A machine-learned model estimated all of the following values to approximate the stated functional; they are not calculations or measurements. Some random noise has been added.

Result for Rh(111) in contact with baddeleyite-type HfO2(001) across an interface containing 1.3e15 Cl atoms per square centimetre (remark: not checked against measurements), estimated r2SCAN level, work of separation: 0.6 J/m2.
Question: For N at a site normally held by Si adjacent to Na at a site normally held by Si in silicon, what is the binding energy (energy released when two neutral defects form a neutral pair) in estimated HSE06? Answer: about 3.13 eV.
What does estimated r2SCAN+rVV10 give for the relaxed separation work (lower of the values for leaving the impurity on the film or on the substrate) of the NiAl(110)/WB(112) (α-MoB structure) interface with 9.5 atoms/nm² of Cl (remark: this method has passed no lab check, and failed one on pairs that react)? 0.8 J/m².
Modelling the vacancy-centred S2V cluster in Ge with estimated HSE06, one finds that the total binding energy (neutral cluster relative to all its separate neutral parts, positive if bound) is about 4.71 eV.
In the estimated r2SCAN description of Ni(111) bonded to N-ended ε-Fe2N-type Ta2N(11-21) with F at 10.8 atoms per nm² in between (remark: not checked against measurements), the relaxed separation energy per unit area is 0.3 J/m².
For reference, the estimated HSE06 pair stabilization energy (energy saved by combining two neutral defects into a neutral complex) for an extra F atom between lattice sites captured by the F monovacancy in CaF2 (Fm-3m) is 7.49 eV.
For reference, the estimated HSE06 pair dissociation energy (energy needed to split the neutral pair into isolated neutral defects) for a complex of a single Ag interstitial and P at a site normally held by Zr at nearest-neighbour separation in zircon, ZrSiO4 is 3.4 eV.
Modelling In(101) deposited over C at a dose of 7.9e14 cm^-2 on ScPO4(100) (zircon structure) (remark: this method failed a lab check: a work of adhesion's change between two substrates) with estimated r2SCAN+rVV10, one finds that the film-substrate work of separation (including relaxation, with the impurity remaining on the surface where it is more stable) is about 0.33 J/m2.
The estimated HSE06 functional places the neutral binding energy (referenced to the two isolated neutral defects, positive if pairing is favoured) for the nearest-neighbour pair of Ti at an interstitial site and one Ru atom in an interstitial position in bulk 2H-MoS2 at 1.34 eV.
Applied to rock salt-type KBr(001) covered first with S at an areal density of 3.5 nm^-2 and then with Rh(111) (remark: not checked against measurements), estimated r2SCAN gives the work of adhesion (energy per area to part the interface into relaxed surfaces, leaving the impurity where the energy is lower) as 0.1 J/m2.
Next is the Bi_O substitutional defect next to the Cd_Ga substitutional defect in β-Ga2O3, where estimated HSE06 puts the neutral binding energy (referenced to the two isolated neutral defects, positive if pairing is favoured) at about 1.58 eV.
In the case of one Ta atom in an interstitial position sitting between the VGe2 film and the Ge(110) surface (remark: an idealized interface), the bulk-to-interface transfer energy (dopant energy at the best interface site minus that in the semiconductor) from estimated r2SCAN is -2.8 eV.
For the nearest-neighbour pair of Cu at an interstitial site and a single Zn atom replacing C in C, the estimated HSE06 pair dissociation energy (energy needed to split the neutral pair into isolated neutral defects) is 5.65 eV.
The estimated r2SCAN+rVV10 data give the work of separation (relaxed, with the impurity staying on whichever surface gives the lower energy) for a layer of Sr(111) on a substrate of TaN-ended Ta2N(-12-11) (ε-Fe2N structure) with 2.9 atoms/nm² of S sandwiched between them (remark: this method has passed no lab check, and failed one on pairs that react) as 1.8 J/m2.
